Estimated by a model fitted to DFT

## zinc-blende gallium(III) phosphide, Li-on-Ga substitution adjacent to an Ag-on-Ga substitution (Li_Ga–Ag_Ga)
ML-predicted HSE06 results
binding energy of the complex (energy released on pairing) for Ag_Ga× + Li_Ga× → (Ag_Ga–Li_Ga)×: 0.77 eV

## ZB indium(III) phosphide, Si-on-In substitution adjacent to a B-on-In substitution (Si_In–B_In)
ML-estimated HSE06 results
binding energy of the complex (energy released on pairing) for neutral defects: -0.09 eV

## monoclinic hafnia, W-on-Hf substitution adjacent to a Ti-on-Hf substitution (W_Hf–Ti_Hf)
estimated HSE06 results
binding energy of the complex (energy released on pairing) for Fermi level at the host's own trapped hole's level: 0.02 eV

## hexagonal boron nitride, interstitial H atom adjacent to an In-on-B substitution (Hᵢ–In_B)
estimated HSE06 results
binding energy of the complex (energy released on pairing) for In_B× + Hᵢ′ → (In_B–Hᵢ)′: 1.12 eV

## 2H-tungsten diselenide, interstitial Cr atom adjacent to a C-on-Se substitution (Crᵢ–C_Se)
surrogate HSE06 results
binding energy of the complex (energy released on pairing) for neutral defects: 2.95 eV

## hexagonal lanthana, Si-on-O substitution adjacent to a C-on-O substitution (Si_O–C_O)
ML-predicted HSE06 results
binding energy of the complex (energy released on pairing) for C_O•••• + Si_O× → (C_O–Si_O)••••: 2.68 eV

## 4H-SiC (space group P63mc), Cl on Si's site next to Zr on C's site
estimated HSE06 results
binding energy of the complex (energy released on pairing) for Fermi energy at the valence band edge: -0.22 eV

## zinc-blende Si₀.₅Ge₀.₅, Y-on-Si substitution adjacent to a Sb-on-Si substitution (Y_Si–Sb_Si), an ordered alloy
estimated HSE06 results
binding energy of the complex (energy released on pairing) for Fermi energy at the conduction band edge: 0.21 eV

## rutile TiO2 (space group P42/mnm), Be on Ti's site next to Ca on Ti's site
estimated HSE06 results
binding energy of the complex (energy released on pairing) for neutral defects: 1.17 eV

## monoclinic ordered Hf₀.₅Zr₀.₅O₂ (space group Pc), interstitial H atom adjacent to an Ag-on-Hf substitution (Hᵢ–Ag_Hf), an ordered alloy
surrogate HSE06 results
binding energy of the complex (energy released on pairing) for Ag_Hf× + Hᵢ• → (Ag_Hf–Hᵢ)•: 0.53 eV

## α-Al2O3 (space group R-3c), Mg on Al's site next to interstitial Co
surrogate HSE06 results
binding energy of the complex (energy released on pairing) for Fermi energy at mid-gap: 0.65 eV

## cubic zinc telluride, I-on-Te substitution adjacent to a C-on-Te substitution (I_Te–C_Te)
ML-estimated HSE06 results
binding energy of the complex (energy released on pairing) for Fermi energy at the valence band edge: 0.24 eV